Within ML-r2SCAN, a neutral vacant Sn site (VSn) in SnSrS₃ (Pnma) (Sn-rich) is found to have a defect formation energy of 3.58 eV.

Within ML-r2SCAN, a neutral vacant O site (VO) in Ru₂SrO₆ (P3̄1m) (O-rich) is found to have a defect formation energy of 3.27 eV.

Within ML-r2SCAN, a neutral P vacancy in Mg2VO3(PO4) (Cm) (P-rich) is found to have a defect formation energy of 12.56 eV.

A neutral Zn vacancy in Zn3Y2O6 (R-3c) (Zn-rich) was studied in ML-r²SCAN+U, where its defect formation energy equals 5.63 eV.

A neutral vacant Se site (VSe) in MgSeO₄ (Cmce) (Se-rich) was studied in ML-r2SCAN, where its defect formation energy equals 6.87 eV.

A neutral vacant O site (Va_O) in WV₇Ti₄O₂₈ (R3) (O-rich) was studied in ML-PBEsol, where its defect formation energy equals 3.44 eV.

Within ML-r²SCAN+rVV10, a neutral vacant O site (VO) in Sc₂SrO₄ (C2/c) (O-rich) is found to have a defect formation energy of 7.02 eV.

Within ML-r2SCAN, a neutral O vacancy in Pd2Si2O7 (C2/m) (O-rich) is found to have a defect formation energy of 2.10 eV.

A neutral vacant O site (VO) in Sc₃HfSiO₁₆P₃ (P4̄m2) (O-rich) was studied in ML-r2SCAN, where its defect formation energy equals 4.63 eV.

Within ML-r2SCAN, a neutral Se vacancy in Li2GeSeS2 (Cmc21) (Se-rich) is found to have a defect formation energy of 1.83 eV.

A neutral vacant Cr site (VCr) in Cr₂GaYSr₂O₇ (Ima2) (Cr-rich) was studied in ML-r²SCAN+U, where its defect formation energy equals 2.17 eV.

Within ML-r2SCAN, a neutral Y vacancy in YFeSi (Pnma) (Y-rich) is found to have a defect formation energy of 3.31 eV.